{"formula": "Na2PdF6", "sg": "P42/mnm", "case": "at 300 K", "xc": "ML-r2SCAN", "median lifetime of heat-carrying phonons [ps]": 4.9}
{"formula": "Cu2ZnMnIn2O6", "sg": "Pm", "case": "at 300 K", "xc": "ML-r2SCAN+U", "median lifetime of heat-carrying phonons [ps]": 35.8}
{"formula": "Zn2Cd3O5", "sg": "P6_3mc", "case": "temp. 300 K", "xc": "ML-r2SCAN", "median lifetime of heat-carrying phonons [ps]": 10.4}
{"formula": "RaGa2S4", "sg": "Cccm", "case": "at 300 K", "xc": "ML-r2SCAN", "median lifetime of heat-carrying phonons [ps]": 15.7}
{"formula": "MgTiF5", "sg": "C2/c", "case": "temp. 300 K", "xc": "ML-r2SCAN+U", "median lifetime of heat-carrying phonons [ps]": 1.21}
{"formula": "Sr3GaN3", "sg": "Pnma", "case": "temp. 300 K", "xc": "ML-r2SCAN", "median lifetime of heat-carrying phonons [ps]": 10.3}
{"formula": "BeIn2TiN4", "sg": "I-42m", "case": "temp. 300 K", "xc": "ML-r2SCAN", "median lifetime of heat-carrying phonons [ps]": 32.7}
{"formula": "Ba2GeSe2S2", "sg": "P2_1/m", "case": "temp. 300 K", "xc": "ML-r2SCAN+rVV10", "median lifetime of heat-carrying phonons [ps]": 10.8}
{"formula": "K4BeSb2", "sg": "R-3m", "case": "temp. 300 K", "xc": "ML-r2SCAN+rVV10", "median lifetime of heat-carrying phonons [ps]": 8.3}
{"formula": "Rb2NaAlSb2", "sg": "C2/c", "case": "temp. 300 K", "xc": "ML-r2SCAN+rVV10", "median lifetime of heat-carrying phonons [ps]": 11.9}
{"formula": "ZrAg2HgGeF12", "sg": "P-3m1", "case": "at 300 K", "xc": "ML-r2SCAN", "median lifetime of heat-carrying phonons [ps]": 1.73}
{"formula": "MnScAlS4", "sg": "Imma", "case": "temp. 300 K", "xc": "ML-r2SCAN", "median lifetime of heat-carrying phonons [ps]": 25.8}
{"formula": "TlPTiO5", "sg": "Cmc21", "case": "at 300 K", "xc": "ML-r2SCAN+U", "median lifetime of heat-carrying phonons [ps]": 0.79}
{"formula": "Ag6SiO4(SO4)", "sg": "I4_1/amd", "case": "temp. 300 K", "xc": "ML-r2SCAN", "median lifetime of heat-carrying phonons [ps]": 4.9}
{"formula": "Gd3Sc3Cu2Ge2Se14", "sg": "P63", "case": "at 300 K", "xc": "ML-r2SCAN+rVV10", "median lifetime of heat-carrying phonons [ps]": 12.4}
{"formula": "CuLi6BiO6", "sg": "P-31c", "case": "temp. 300 K", "xc": "ML-r2SCAN", "median lifetime of heat-carrying phonons [ps]": 11.7}
{"formula": "K3Cu3As2", "sg": "R-3m", "case": "temp. 300 K", "xc": "ML-r2SCAN", "median lifetime of heat-carrying phonons [ps]": 3.96}
{"formula": "SrCaMn2Ir2O12", "sg": "Cc", "case": "temp. 300 K", "xc": "ML-r2SCAN+U", "median lifetime of heat-carrying phonons [ps]": 11.4}
{"formula": "Mn4CoPoB6O14", "sg": "Cm", "case": "temp. 300 K", "xc": "ML-r2SCAN", "median lifetime of heat-carrying phonons [ps]": 10.6}
{"formula": "Na2SnF6", "sg": "P42/mnm", "case": "at 300 K", "xc": "ML-r2SCAN", "median lifetime of heat-carrying phonons [ps]": 4.3}
{"formula": "Ba3Al2O5S", "sg": "P4/mmm", "case": "temp. 300 K", "xc": "ML-r2SCAN", "median lifetime of heat-carrying phonons [ps]": 5.6}
{"formula": "MgRuAsO6", "sg": "P4_2nm", "case": "temp. 300 K", "xc": "ML-r2SCAN", "median lifetime of heat-carrying phonons [ps]": 15.6}
{"formula": "Sr5ZnS6", "sg": "C2/m", "case": "temp. 300 K", "xc": "ML-r2SCAN+U", "median lifetime of heat-carrying phonons [ps]": 4.02}
{"formula": "OBAlTeSe3", "sg": "P1", "case": "temp. 300 K", "xc": "ML-r2SCAN+rVV10", "median lifetime of heat-carrying phonons [ps]": 12.5}
{"formula": "Y2BeO4", "sg": "Pnma", "case": "temp. 300 K", "xc": "ML-r2SCAN", "median lifetime of heat-carrying phonons [ps]": 6.9}
{"formula": "Ca3ZnO4", "sg": "Pmmm", "case": "temp. 300 K", "xc": "ML-r2SCAN", "median lifetime of heat-carrying phonons [ps]": 3.20}
{"formula": "NaLa4AuO8", "sg": "Cmmm", "case": "at 300 K", "xc": "ML-r2SCAN", "median lifetime of heat-carrying phonons [ps]": 10.6}
{"formula": "Cu2BeSiSe4", "sg": "I-42m", "case": "temp. 300 K", "xc": "ML-r2SCAN+rVV10", "median lifetime of heat-carrying phonons [ps]": 43}
{"formula": "K5Cu2Ni3Bi10", "sg": "Amm2", "case": "at 300 K", "xc": "ML-r2SCAN", "median lifetime of heat-carrying phonons [ps]": 8.3}
{"formula": "BiOI", "sg": "P4/nmm", "case": "temp. 300 K", "xc": "ML-r2SCAN+rVV10", "median lifetime of heat-carrying phonons [ps]": 9.7}
{"formula": "YScBe7HgTe11", "sg": "P2_1/c", "case": "temp. 300 K", "xc": "ML-r2SCAN+rVV10", "median lifetime of heat-carrying phonons [ps]": 12.5}
{"formula": "Li2Se2", "sg": "R-3m", "case": "temp. 300 K", "xc": "ML-r2SCAN", "median lifetime of heat-carrying phonons [ps]": 4.07}